Predictions of a model fitted to DFT for known or invented materials (not first-principles results):

With ML-HSE06 + spin-orbit coupling, we obtain for the In0.1875Ga0.8125Sb–AlAs heterointerface (substrate: GaAs(001)) (remark: this method failed a lab check) an electron barrier from In0.1875Ga0.8125Sb into AlAs of 0.1 eV.

With ML-HSE06 + spin-orbit coupling, we obtain for GaAs0.75Sb0.25/AlSb on GaSb(001) (remark: this method failed a lab check) an electron barrier from GaAs0.75Sb0.25 into AlSb of 1.1 eV.

With ML-HSE06 + spin-orbit coupling, we obtain for GaP/GaAs0.375P0.625 on In0.125Ga0.875P(001) (remark: this method failed a lab check) an electron barrier from GaP into GaAs0.375P0.625 of 0.1 eV.

With ML-HSE06 + spin-orbit coupling, we obtain for the GaAs0.1875P0.8125–AlAs0.375Sb0.625 heterointerface (substrate: InP(001)) (remark: this method failed a lab check) an electron barrier from GaAs0.1875P0.8125 into AlAs0.375Sb0.625 of 0.5 eV.

Calculations on AlAs0.8125P0.1875/Al0.375Ga0.625P on GaAs(001) with ML-HSE06 + spin-orbit coupling (remark: this method failed a lab check) yield an electron barrier from AlAs0.8125P0.1875 into Al0.375Ga0.625P of -0.1 eV.

With ML-HSE06 + spin-orbit coupling, we obtain for the Al0.0625Ga0.9375As–InAs heterointerface (substrate: GaAs(001)) (remark: this method failed a lab check) an electron barrier from Al0.0625Ga0.9375As into InAs of -0.6 eV.

With ML-HSE06 + spin-orbit coupling, we obtain for the CdS0.625Te0.375–In0.4375Al0.5625As0.5Sb0.5 heterointerface (substrate: GaSb(001)) (remark: this method failed a lab check) an electron barrier from CdS0.625Te0.375 into In0.4375Al0.5625As0.5Sb0.5 of 0.6 eV.

With ML-HSE06 + spin-orbit coupling, we obtain for the GaAs0.8125Sb0.1875–Al0.0625Ga0.9375As heterointerface (substrate: GaAs(001)) (remark: this method failed a lab check) an electron barrier from GaAs0.8125Sb0.1875 into Al0.0625Ga0.9375As of 0.0 eV.

Calculations on the Si0.65625Ge0.34375–Ge0.875Sn0.125 heterointerface (substrate: Si0.25Ge0.75(001)) with ML-HSE06 + spin-orbit coupling (remark: this method failed a lab check) yield an electron barrier from Si0.65625Ge0.34375 into Ge0.875Sn0.125 of 0.3 eV.

With ML-HSE06 + spin-orbit coupling, we obtain for the InAs0.6875P0.3125–AlAs heterointerface (substrate: In0.625Al0.375As(001)) (remark: this method failed a lab check) an electron barrier from InAs0.6875P0.3125 into AlAs of 0.7 eV.

Calculations on the Ge–In0.0625Al0.125Ga0.8125P0.875Sb0.125 heterointerface (substrate: Si0.5Ge0.5(001)) with ML-HSE06 + spin-orbit coupling (remark: this method failed a lab check) yield an electron barrier from Ge into In0.0625Al0.125Ga0.8125P0.875Sb0.125 of 0.0 eV.

Calculations on the In0.75Ga0.25As0.8125P0.1875–In0.3125Al0.6875As0.25Sb0.75 heterointerface (substrate: GaSb(001)) with ML-HSE06 + spin-orbit coupling (remark: this method failed a lab check) yield an electron barrier from In0.75Ga0.25As0.8125P0.1875 into In0.3125Al0.6875As0.25Sb0.75 of 1.2 eV.

With ML-HSE06 + spin-orbit coupling, we obtain for the CdS0.5Se0.5–InAs heterointerface (substrate: GaSb(001)) (remark: this method failed a lab check) an electron barrier from CdS0.5Se0.5 into InAs of -0.4 eV.

With ML-HSE06 + spin-orbit coupling, we obtain for InAs/In0.5Al0.5As0.75P0.25 on InP(001) (remark: this method failed a lab check) an electron barrier from InAs into In0.5Al0.5As0.75P0.25 of 0.8 eV.

Calculations on the In0.5625Ga0.4375As–In0.9375Al0.0625As0.4375P0.5625 heterointerface (substrate: AlAs0.375Sb0.625(001)) with ML-HSE06 + spin-orbit coupling (remark: this method failed a lab check) yield an electron barrier from In0.5625Ga0.4375As into In0.9375Al0.0625As0.4375P0.5625 of 0.2 eV.

Calculations on AlSb/GaAs0.8125P0.1875 on In0.4375Ga0.5625As(001) with ML-HSE06 + spin-orbit coupling (remark: this method failed a lab check) yield an electron barrier from AlSb into GaAs0.8125P0.1875 of -0.4 eV.

With ML-HSE06 + spin-orbit coupling, we obtain for In0.5Ga0.5As/In0.25Ga0.75As on In0.375Ga0.625As(001) (remark: this method failed a lab check) an electron barrier from In0.5Ga0.5As into In0.25Ga0.75As of 0.1 eV.

Calculations on the In0.375Ga0.625As0.75P0.25–Zn0.75Cd0.25S0.4375Se0.5625 heterointerface (substrate: GaAs(001)) with ML-HSE06 + spin-orbit coupling (remark: this method failed a lab check) yield an electron barrier from In0.375Ga0.625As0.75P0.25 into Zn0.75Cd0.25S0.4375Se0.5625 of 0.1 eV.

Calculations on Al0.9375Ga0.0625As0.5625P0.4375/Cd0.8125Mg0.1875Se on GaAs(001) with ML-HSE06 + spin-orbit coupling (remark: this method failed a lab check) yield an electron barrier from Al0.9375Ga0.0625As0.5625P0.4375 into Cd0.8125Mg0.1875Se of -0.5 eV.

With ML-HSE06 + spin-orbit coupling, we obtain for CdS0.1875Se0.8125/MgSe on InP(001) (remark: this method failed a lab check) an electron barrier from CdS0.1875Se0.8125 into MgSe of 1.3 eV.

With ML-HSE06 + spin-orbit coupling, we obtain for Al0.875Ga0.125As/In0.125Ga0.875As0.375P0.625 on In0.25Al0.75P(001) (remark: this method failed a lab check) an electron barrier from Al0.875Ga0.125As into In0.125Ga0.875As0.375P0.625 of 0.2 eV.

With ML-HSE06 + spin-orbit coupling, we obtain for the In0.4375Al0.5625As0.25P0.75–Al0.375Ga0.625As heterointerface (substrate: GaAs(001)) (remark: this method failed a lab check) an electron barrier from In0.4375Al0.5625As0.25P0.75 into Al0.375Ga0.625As of 0.2 eV.

Calculations on the In0.0625Ga0.9375P0.1875Sb0.8125–In0.375Al0.625As0.5Sb0.5 heterointerface (substrate: GaSb(001)) with ML-HSE06 + spin-orbit coupling (remark: this method failed a lab check) yield an electron barrier from In0.0625Ga0.9375P0.1875Sb0.8125 into In0.375Al0.625As0.5Sb0.5 of 0.3 eV.

With ML-HSE06 + spin-orbit coupling, we obtain for the GaAs0.5625Sb0.4375–In0.125Al0.875P heterointerface (substrate: GaAs(001)) (remark: this method failed a lab check) an electron barrier from GaAs0.5625Sb0.4375 into In0.125Al0.875P of -0.4 eV.